ML-DFT (r2SCAN) gives RuZr6N4 [Cmcm, no. 63] a visible light transmittance of a 10 nm film of 30.2 %. ML-DFT (r2SCAN) predicts that Pd2NiGa2In3Zr3 [Pmmn, no. 59] has a visible light transmittance of a 10 nm film of 22.3 %. ML-DFT (r2SCAN) gives NiCu3Ca2 [R-3m, no. 166] a visible light transmittance of a 10 nm film of 33.3 %. ML-DFT (r2SCAN) predicts that La8ZrSnRh7 [Cc] has a visible light transmittance of a 10 nm film of 22.8 %. ML-DFT (r2SCAN) gives Pd13RhSe17 [C2/c] a visible light transmittance of a 10 nm film of 25.7 %. ML-DFT (r2SCAN) predicts that AuCu4Sc5 [P4/mmm, no. 123] has a visible light transmittance of a 10 nm film of 55.2 %. ML-DFT (r2SCAN) predicts that HfTiCoCu [F-43m] has a visible light transmittance of a 10 nm film of 34.8 %. ML-DFT (r2SCAN) gives Au7PdSr2 [P-3m1, no. 164] a visible light transmittance of a 10 nm film of 35.4 %. ML-DFT (r2SCAN) gives SnGaMnCa26Ba6 [Fm-3, no. 202] a visible light transmittance of a 10 nm film of 51.3 %. ML-DFT (r2SCAN) gives SrCa2Pd2 [C2/c] a visible light transmittance of a 10 nm film of 48.2 %. ML-DFT (r2SCAN) predicts that Sr2GeCu3As4 [P-4m2, no. 115] has a visible light transmittance of a 10 nm film of 33.5 %. ML-DFT (r2SCAN) gives La2Ni4As3P [P-4m2] a visible light transmittance of a 10 nm film of 30.1 %. ML-DFT (r2SCAN) predicts that Sc3LaP8 [P3m1, no. 156] has a visible light transmittance of a 10 nm film of 30.2 %. ML-DFT (r2SCAN) gives Cu2Sr4Ba3Si5B3C15 [I4/mmm, no. 139] a visible light transmittance of a 10 nm film of 63.0 %. ML-DFT (r2SCAN) predicts that TaGdGe [P4/nmm, no. 129] has a visible light transmittance of a 10 nm film of 23.6 %. ML-DFT (r2SCAN) gives Sn7Co61As [I4/mmm, no. 139] a visible light transmittance of a 10 nm film of 22.1 %. ML-DFT (r2SCAN) gives AuZn4Ca [P-62m, no. 189] a visible light transmittance of a 10 nm film of 26.6 %. ML-DFT (r2SCAN) gives K2ZnIn12Ga13Co4 [P-3m1] a visible light transmittance of a 10 nm film of 13.1 %. ML-DFT (r2SCAN) predicts that La2NbIr4Ge3 [P-4m2] has a visible light transmittance of a 10 nm film of 26.8 %. ML-DFT (r2SCAN) gives ScCu5La6 [Cmmm, no. 65] a visible light transmittance of a 10 nm film of 29.1 %. ML-DFT (r2SCAN) gives Zn5NbZr2 [I4/mmm, no. 139] a visible light transmittance of a 10 nm film of 23.5 %. ML-DFT (r2SCAN) predicts that GeTi [Fm-3m] has a visible light transmittance of a 10 nm film of 24.5 %. ML-DFT (r2SCAN) predicts that Ca3Hf6MgCuPt [R-3] has a visible light transmittance of a 10 nm film of 27.3 %. ML-DFT (r2SCAN) predicts that Ga2PdTa [P4/mmm, no. 123] has a visible light transmittance of a 10 nm film of 24.0 %. ML-DFT (r2SCAN) gives La10Mg6Co3Ge3Ru3 [C2, no. 5] a visible light transmittance of a 10 nm film of 23.3 %. ML-r2SCAN+rVV10 predicts that AgSrN [P-62m, no. 189] has a visible light transmittance of a 10 nm film of 48.8 %. ML-DFT (r2SCAN) predicts that Ti10Nb3Hg2MoRh8 [C2] has a visible light transmittance of a 10 nm film of 15.9 %. ML-DFT (r2SCAN) gives MgGaSi [Pnma] a visible light transmittance of a 10 nm film of 14.1 %. ML-DFT (r2SCAN) predicts that Ga4Y3Ge2 [C2/m, no. 12] has a visible light transmittance of a 10 nm film of 21.7 %. ML-DFT (r2SCAN) gives Au2GeSi [Pmn21, no. 31] a visible light transmittance of a 10 nm film of 16.9 %. ML-DFT (r2SCAN) gives Mo5NbC2N [P63/mmc, no. 194] a visible light transmittance of a 10 nm film of 17.2 %. ML-DFT (r2SCAN) predicts that Cu3IrBa [Fmmm, no. 69] has a visible light transmittance of a 10 nm film of 27.0 %.